Machine-learning estimates, not calculations

Q: What does ML-estimated HSE06 give for a nearest-neighbor pair of a gallium atom occupying a carbon site and boron substituting for silicon in 4H-SiC (remark: shallow levels aren't counted)?
A: The (+1/0) level measured from the valence band maximum is 0.71 eV.

Task: estimate the surrogate HSE06 result for Be on Si's site next to Na on Si's site in beta-Si3N4 (P63/m).
Answer: energy lowering upon pairing, Be_Si(0) + Na_Si(0) → Be_Si–Na_Si(0) 2.08 eV

Q: What does ML-HSE06 give for substitutional Si on the Hf site and Ba on the Hf sublattice on neighbouring sites in ferroelectric orthorhombic HfO2 (remark: shallow levels aren't counted)?
A: The 0/-2 level relative to the VBM is 1.84 eV.

Task: estimate the ML-estimated r2SCAN result for the -1 state of Co on interstitial sites in silicon.
Answer: migration barrier 0.34 eV

Task: estimate the ML-HSE06 result for the nearest-neighbour pair of a single Be interstitial and a vacancy left by a missing Si atom in α-quartz SiO2.
Answer: fixed-charge binding energy for v_Si(-1) + Be_i(+2) → v_Si–Be_i(+1) 4.95 eV

Task: estimate the estimated HSE06 result for zinc replacing a gallium atom next to an extra, interstitial oxygen atom in β-Ga2O3.
Answer: binding energy (positive if they attract) (Zn_Ga(-1) + O_i(0) → Zn_Ga–O_i(-1)) 0.18 eV

Task: estimate the estimated HSE06 result for the Zr_Ga-V_As complex in zinc-blende GaAs (F-43m).
Answer: fixed-charge binding energy for Zr_Ga(+1) + v_As(-1) → Zr_Ga–v_As(0) 0.89 eV

Q: What does estimated HSE06 give for the Ca_Ga-Ti_Ga pair in α-GaN?
A: The binding energy (positive if they attract) (Ca_Ga(0) + Ti_Ga(+1) → Ca_Ga–Ti_Ga(+1)) is 0.37 eV.

Q: What does ML-predicted HSE06 give for the Ba_Y-Zn_Y complex in bixbyite Y2O3?
A: The pair binding energy at total charge -2 is 0.22 eV.

Q: What does ML-estimated HSE06 give for Ag on the Mg sublattice next to an interstitial Co atom in periclase (MgO)?
A: The binding energy (positive if they attract) (Fermi level at mid-gap) is 1.09 eV.

Task: estimate the ML-predicted r2SCAN result for interstitial W carrying total charge +3 in TiO2 (rutile).
Answer: migration barrier 1.89 eV

Task: estimate the surrogate r2SCAN result for interstitial P diffusion in WS2 (P63/mmc) (bulk 2H, charge 0).
Answer: long-range migration barrier 0.88 eV

Task: estimate the ML-predicted HSE06 result for the B vacancy paired with La on the B sublattice at nearest-neighbour distance in cubic BN.
Answer: binding energy associated with La_B(0) + v_B(-3) → La_B–v_B(-3) 1.81 eV

Q: What does ML-HSE06 give for the P_N-Se_N pair in wurtzite AlN (remark: shallow levels aren't counted)?
A: The transition level above valence band (+2/+1) is 0.69 eV.

Task: estimate the surrogate HSE06 result for a nearest-neighbor pair of Si replacing an Al atom and Li replacing an Al atom in α-Al2O3 (remark: shallow levels aren't counted).
Answer: distance of the +1/0 level below the conduction band 7.23 eV

Q: What does ML-estimated HSE06 give for Cu on Zr's site next to Hf on Zr's site in monoclinic ZrO2 (P21/c)?
A: The binding energy of the -1 complex is 0.07 eV.

Q: What does ML-estimated HSE06 give for Sc_Be–V_Be pair with charge -1 in wurtzite BeO?
A: The diffusion barrier is 2.31 eV.

Task: estimate the ML-HSE06 result for the Re_W-W_Se pair in bulk 2H-WSe2.
Answer: defect-pair binding energy for Re_W(+1) + W_Se(0) → Re_W–W_Se(+1) -0.02 eV

Q: What does ML-predicted HSE06 give for I on O's site next to Ti on La's site in rhombohedral LaAlO3?
A: The binding energy for all-neutral constituents is 1.83 eV.

Task: estimate the ML-HSE06 result for a complex of B in place of one Zr atom and interstitial Li in Hf0.5Zr0.5O2 in hafnia's polar orthorhombic form, with Hf and Zr in alternate (001) planes.
Answer: binding energy (positive if they attract) (B_Zr(0) + Li_i(+1) → B_Zr–Li_i(+1)) 1.05 eV

Task: estimate the ML-predicted HSE06 result for a nearest-neighbor pair of a Sn_Ge substitution and a Mn_Ge substitution in rutile GeO2.
Answer: pair binding energy (Mn_Ge(+1) + Sn_Ge(0) → Mn_Ge–Sn_Ge(+1)) 0.11 eV

Task: estimate the estimated HSE06 result for an aluminum atom occupying a germanium site paired with indium replacing a germanium atom in germanium (remark: shallow levels aren't counted).
Answer: transition level above valence band (0/-1) 0.15 eV

Q: What does estimated r2SCAN give for diffusing H interstitials with charge -1 in InP (zinc-blende)?
A: The migration enthalpy is 1.12 eV.

Q: What does ML-predicted HSE06 give for a vacancy on the La site next to interstitial Cl in hexagonal La2O3 (P-3m1)?
A: The binding energy (positive if they attract) (between neutral defects) is 3.5 eV.